Surrogate-model predictions

With estimated r²SCAN+rVV10, we obtain for an YGe$_3$(010)/Sr$_2$Sn(001) junction (remark: this method failed a lab check: work of separation) an ideal work of separation of 1.49 J/m^2.